Machine-learning estimates, not calculations

| formula | space group | case | theory | remark | result |
|---|---|---|---|---|---|
| monoclinic ZrO2 | - | nearest-neighbor pair of titanium at a zirconium site and a Ti_Zr substitution | estimated HSE06 | shallow levels aren't counted | transition level above valence band (+2/+1) 0.25 eV |
| wurtzite GaN | - | substitutional Li on the Ga sublattice diffusing with a Ga vacancy [-5] | estimated HSE06 | - | diffusion barrier 1.96 eV |
| alpha-Al2O3 | - | Sr_Al substitutional defect and one Sn atom in place of a host Al atom side by side | ML-HSE06 | shallow levels aren't counted | transition level above valence band (+1/0) 0.82 eV |
| orthorhombic hafnium dioxide | #29 | defect pair of a vanadium interstitial defect and beryllium substituting for hafnium | surrogate hybrid DFT (HSE06) | - | pairing energy (Be_Hf[2−] + vanadium_i[3+] ⇌ (Be_Hf–vanadium_i)[1+], isolated defects minus complex) 3.06 eV |
| β-Ga2O3 | - | Mo substituting for Ga as a nearest neighbour of N at a site normally held by O | ML-predicted HSE06 | shallow levels aren't counted | ε(+4/+2) referenced to the valence band edge 0.5 eV |
| silicon | - | complex of an extra, interstitial C atom and interstitial Co | ML-predicted HSE06 | shallow levels aren't counted | transition level above valence band (+1/0) 0.53 eV |
| rutile SnO2 | P42/mnm | nearest-neighbor pair of a potassium atom at an interstitial site and molybdenum replacing a tin atom | ML-estimated HSE06 | shallow levels aren't counted | transition level above valence band (+3/+2) 1.7 eV |
| 4H-SiC | P63mc | Si in place of one C atom next to a Cr atom at an interstitial site | surrogate HSE06 | - | stabilization energy of the pair in Si_C(+1) + Cr_i(+2) → Si_C–Cr_i(+3) 0.96 eV |
| zinc-blende GaAs | - | Cl on the As sublattice next to substitutional Mn on the Ga site | estimated HSE06 | shallow levels aren't counted | transition level for +1/0 relative to the VBM 1.11 eV |
| α-quartz SiO2 | - | Hf on Si's site next to Re on Si's site | estimated HSE06 | - | charge-conserving binding energy for Hf_Si(0) + Re_Si(+3) → Hf_Si–Re_Si(+3) 0.09 eV |
| rutile GeO2 | - | substitutional In on the Ge sublattice paired with a Sr atom occupying a Ge site | surrogate HSE06 | shallow levels aren't counted | transition level for 0/-1 relative to the VBM 0.79 eV |
| crystalline InGaZnO4, with Ga and Zn ordered in rows | - | substitutional Be on the Ga site with S substituting for O as its nearest neighbour | ML-predicted HSE06 | - | binding energy (positive if they attract) (Be_Ga(-1) + S_O(+2) → Be_Ga–S_O(+1)) 1.67 eV |
| Hf0.5Zr0.5O2 in hafnia's polar orthorhombic form, with Hf and Zr in alternate (001) planes | - | Ca_Zr-Co_i complex | estimated HSE06 | - | binding energy when E_F lies at mid-gap 0.98 eV |
| molybdenite (MoS2) | P63/mmc | nearest-neighbour configuration of the S monovacancy and one Cu atom in place of a host Mo atom | ML-HSE06 | - | stabilization energy of the pair in Cu_Mo(-2) + v_S(0) → Cu_Mo–v_S(-2) 1.24 eV |